We used a machine-learned model to estimate what the named method would give for every value below; these are not calculations or measurements. Some random noise has been added.

The ML-HSE06 hybrid DFT number for the binding energy (energy released on pairing) for neutral pair from neutral constituents of the Cu-vacancy pair (Cu(Si)–V(O)) in zircon-type ZrSiO4 is about 6.2 eV.
Within ML-HSE06 hybrid DFT, the complex binding energy for neutral pair from neutral constituents (energy released on pairing) for Ag on Si's site next to interstitial Zn in diamond cubic Si (Fd-3m) comes to 1.7 eV.
Going by ML-r2SCAN meta-GGA, the work of adhesion (energy per area to part the interface into relaxed surfaces, leaving the impurity where the energy is lower) for an interface holding boron impurities at 3.4e14 cm⁻² between Mo(110) and V-terminated V₃Si(001) (A15 type) (remark: not checked against measurements) should be about 4.4 J/m².
If ML-r2SCAN meta-GGA is used for the ruthenium interstitial at the interface between ScTaO₄ and SiGe(100) (remark: an idealized interface; a learned potential made the glass), the resulting bulk-to-interface segregation energy is -0.1 eV.
What does ML-r2SCAN meta-GGA give for the segregation energy per atom (most stable interface position minus a position inside the semiconductor) of the Mg_Si substitutional defect at the interface of TaIr₃ (relaxed from COD 1538001) on Si(110) (remark: an idealized interface)? about -3.3 eV.
Note that the ML-HSE06 hybrid DFT binding energy (positive if they attract) (between neutral defects) for Zr on Ge's site next to interstitial Nb in diamond-cubic Ge (Fd-3m) is 1.46 eV.
For an extra zinc atom between lattice sites added to a vacant site bordered by three N in substitutional positions in diamond cubic elemental silicon, ML-HSE06 hybrid DFT gives the trapping energy (energy released when the neutral cluster binds one more neutral interstitial) as 3.1 eV.
Applied to one scandium atom in place of a host W atom in the first coordination shell of sulfur occupying one Se site in ML WSe₂, ML-HSE06 hybrid DFT gives the binding energy (energy released when two neutral defects form a neutral pair) as about 0.28 eV.
